Surrogate-model predictions

According to ML-estimated HSE06, N on O's site next to Sn on Hf's site in monoclinic HfO2 (P21/c) has an Eb (positive means attraction) for N_O[+3] + Sn_Hf[0] ⇌ (N_O-Sn_Hf)[+3] of 0.59 eV.
At the estimated HSE06 level, C on O's site next to interstitial N in β-Ga2O3 (C2/m) shows an Eb (positive means attraction) for neutral defects of 1.67 eV.
At the ML-HSE06 level, the complex formed by a chlorine-on-silicon substitution and a vanadium-on-silicon substitution in 4H-SiC shows an Eb (positive means attraction) for Cl_Si[+1] + vanadium_Si[0] ⇌ (Cl_Si-vanadium_Si)[+1] of 0.78 eV.
According to estimated HSE06, the complex formed by a tantalum-on-aluminum substitution and a titanium-on-aluminum substitution in α-Al2O3 (No. 167) has an Eb (positive means attraction) for Ta_Al[-2] + Ti_Al[-1] ⇌ (Ta_Al-Ti_Al)[-3] of 0.4 eV.
At the estimated HSE06 level, the complex formed by a calcium-on-gallium substitution and an antimony-on-gallium substitution in GaN shows an Eb (positive means attraction) for Fermi level at the valence band maximum of 0.42 eV.